Estimated by a model fitted to DFT

| crystal | symmetry | system | method | remark | result |
|---|---|---|---|---|---|
| α-Al2O3 | - | Cu_i interstitial beside substitutional B on the Al sublattice | ML-estimated HSE06 | shallow levels aren't counted | energy of the +2/+1 transition below the conduction band bottom 5.22 eV |
| diamond cubic Si | Fd-3m | Si vacancy paired with a Fe_i interstitial | ML-estimated HSE06 | shallow levels aren't counted | thermodynamic 0/-1 level above the valence band 0.81 eV |
| GaN | P63mc | chlorine migration by the vacancy mechanism, wurtzite, on N's site, paired with a vacancy of N, charge +3 | estimated r2SCAN | - | kinetic barrier to long-range diffusion 3.91 eV |
| rutile GeO2 | - | nearest-neighbor pair of interstitial H and interstitial C | surrogate HSE06 | - | binding energy (positive if they attract) (C_i(+2) + H_i(+1) → C_i–H_i(+3)) -0.1 eV |
| CaF2 | Fm-3m | Ca-site Nb with an adjacent Ca vacancy [-1], fluorite-type | ML-estimated r2SCAN | - | hopping barrier for long-range diffusion 2.58 eV |
| wurtzite AlN | P63mc | complex of As at a site normally held by N and a single Ca atom replacing Al at nearest-neighbour separation | surrogate HSE06 | - | binding energy with the Fermi level at the valence band's top 2.59 eV |
| rutile TiO2 | - | substitutional Mo on the Ti site with a vacancy on the Ti sublattice as its nearest neighbour | ML-predicted HSE06 | - | binding energy (positive if they attract) (Mo_Ti(+2) + v_Ti(-4) → Mo_Ti–v_Ti(-2)) 0.74 eV |
| molybdenite (MoS2) | P63/mmc | N atom occupying a S site beside a Hf_Mo substitution | ML-HSE06 | - | binding energy (positive if they attract) (Hf_Mo(-2) + N_S(-1) → Hf_Mo–N_S(-3)) -0.77 eV |
| Hf0.5Zr0.5O2 in hafnia's polar orthorhombic form, with Hf and Zr in alternate (001) planes | - | one Ba atom in place of a host Hf atom next to W at a site normally held by Hf | estimated HSE06 | - | defect-pair binding energy for Ba_Hf(-2) + W_Hf(-4) → Ba_Hf–W_Hf(-6) -0.68 eV |
| bixbyite In2O3 | - | O monovacancy immediately neighbouring one Mo atom in place of a host In atom | ML-HSE06 | - | binding energy associated with Mo_In(+1) + v_O(+1) + e⁻ → Mo_In–v_O(+1) 0.37 eV |
| monoclinic ZrO2 | P21/c | Zn on the Zr sublattice adjacent to substitutional Li on the Zr site | ML-estimated HSE06 | shallow levels aren't counted | transition level above valence band (-3/-5) 2.37 eV |
| crystalline InGaZnO4, with Ga and Zn ordered in rows | - | Ga_Zn-Re_Zn pair | surrogate HSE06 | - | pair binding energy (Ga_Zn(+1) + Re_Zn(+3) → Ga_Zn–Re_Zn(+4)) -0.98 eV |
| cubic BN | - | Ag replacing a B atom paired with Si substituting for B | ML-predicted HSE06 | shallow levels aren't counted | 0/-1 thermodynamic level (from VBM) 2 eV |
| Ge | - | Se substituting Ge and migrating via a Ge vacancy carrying total charge -2, diamond-cubic | ML-r2SCAN | - | rate-limiting migration barrier 1.35 eV |
| β-Si3N4 | P63/m | oxygen at a nitrogen site next to substitutional sulfur on the nitrogen sublattice | estimated HSE06 | - | energy gain upon O_N(-1) + S_N(-1) → O_N–S_N(-2) 1.29 eV |
| m-HfO2 | - | C_O-W_Hf pair | surrogate HSE06 | - | binding energy of the pair in charge state +4 0.51 eV |